## Rh3TiB (C2/m)
ML-r2SCAN results
intensity reflection coefficient at 450 nm: 56.1 %